Formula, Theory, Remark, Electron barrier [eV]
Ni2In3 on Ga2AsP(001), ML-r2SCAN with HSE06 band edges, this method failed a lab check, 1.2
Co2Si/Si(110) interface, ML-r2SCAN with HSE06 band edges, this method failed a lab check, 0.5
NbO/ZnO(000-1) interface, ML-r2SCAN with HSE06 band edges, this method failed a lab check, 0.2
WNi4/4H-SiC(0001) interface, ML-r2SCAN with HSE06 band edges, this method failed a lab check, 1.5
TiCr2/Ge(100) interface, ML-r2SCAN with HSE06 band edges, this method failed a lab check, 0.5
ZrNi2Si2/c-BN(001) interface, ML-r2SCAN with HSE06 band edges, this method failed a lab check, 2.9
"Lu5Si3/Si(100) interface, with interfacial Te", ML-r2SCAN with HSE06 band edges, this method failed a lab check, 0.2
ZrNi2Si2/CdS(10-10) interface, ML-r2SCAN with HSE06 band edges, this method failed a lab check, 0.2
HfOs/ZnO(000-1) interface, ML-r2SCAN with HSE06 band edges, this method failed a lab check, 0.2
RhSi/β-Ga2O3(100) interface, ML-r2SCAN with HSE06 band edges, this method failed a lab check, 0.4
YZn/GaAs(100) interface, ML-r2SCAN with HSE06 band edges, this method failed a lab check, 0.3
NbRh3 on SiGe(001), ML-r2SCAN with HSE06 band edges, this method failed a lab check, 0.7
CrSi on c-BN(001), ML-r2SCAN with HSE06 band edges, this method failed a lab check, 3.1
ZrNi3/AlN(0001) interface, ML-r2SCAN with HSE06 band edges, this method failed a lab check, 3.0
Pd3Sn/GaSb(110) interface, ML-r2SCAN with HSE06 band edges, this method failed a lab check, 0.4
ZrSi2 on GaN(10-10), ML-r2SCAN with HSE06 band edges, this method failed a lab check, 0.7
Ru2Si/GaN(10-10) interface, ML-r2SCAN with HSE06 band edges, this method failed a lab check, 1.1
Zr5Si3/diamond(100) interface, ML-r2SCAN with HSE06 band edges, this method failed a lab check, 4.0
RhO2 on SiGe(110), ML-r2SCAN with HSE06 band edges, this method failed a lab check, 0.7
YSn3/O-terminated diamond(100) interface, ML-r2SCAN with HSE06 band edges, this method failed a lab check, 4.0
Au3Zn/AlGaAs2(001) interface, ML-r2SCAN with HSE06 band edges, this method failed a lab check, 1.1
V3Pd/AlN(000-1) interface, ML-r2SCAN with HSE06 band edges, this method failed a lab check, 2.2
Rh3Te2/ZnO(0001) interface, ML-r2SCAN with HSE06 band edges, this method failed a lab check, -0.5
"ZrRu2/Si(111) interface, with interfacial Mo", ML-r2SCAN with HSE06 band edges, this method failed a lab check, 0.4